Source of all values: a machine-learned model estimating the named method's output, not calculations or measurements. Some random noise has been added.

For substitutional Bi on the Si site where a-Al2Ti2O7 meets silicon(001) (remark: an idealized interface; a learned potential made the glass), the ML-estimated r2SCAN segregation energy per atom (most stable interface position minus a position inside the semiconductor) is -0.3 eV.
Going by ML-estimated r2SCAN, the dopant segregation energy (best interface site relative to the semiconductor interior, negative if the interface is preferred) for an interface between hafnium carbide (rock salt) and SiGe(001) containing a single Cu interstitial (remark: an idealized interface) should be -2.0 eV.
Applied to Ge substituting for Si at the interface of silicon(110) with an overlayer of FeCo2Si (remark: an idealized interface), ML-estimated r2SCAN gives the segregation energy per atom (most stable interface position minus a position inside the semiconductor) as about 0.15 eV.
The ML-estimated r2SCAN functional places the best-site segregation energy for an interstitial Au atom at an interface site in the ScAg/silicon(110) stack (remark: an idealized interface) at -2.8 eV.
The entry for the a-SiO2/germanium(001) heterointerface hosting the O_i defect (remark: an idealized interface; a learned potential made the glass) records the ML-estimated r2SCAN interface segregation energy (lowest-energy interface site minus semiconductor bulk site) as about -0.6 eV.
If ML-estimated r2SCAN is used for the C_Ge substitutional defect placed at the LaZn5-on-germanium(001) interface (remark: an idealized interface), the resulting segregation energy (best interface site versus semiconductor bulk, negative values favour pile-up) is -0.5 eV.
Checked the ML-estimated r2SCAN minimum segregation energy (interface minus semiconductor interior, at the most favourable site) for Co at an interstitial site at the silicon(111) face beneath a layer of trimolybdenum silicide (A15) (remark: an idealized interface) and got -1.75 eV.
For a system consisting of Be on a host lattice site at the interface of silicon(110) with an overlayer of tantalum digermanide (remark: an idealized interface), the ML-estimated r2SCAN dopant segregation energy (best interface site relative to the semiconductor interior, negative if the interface is preferred) is about -1.66 eV.
Entry for one Na atom in an interstitial position sitting between the Hf5Ge3 film and the germanium(111) surface (remark: an idealized interface): ML-estimated r2SCAN segregation energy (best interface site versus semiconductor bulk, negative values favour pile-up) = -0.64 eV.
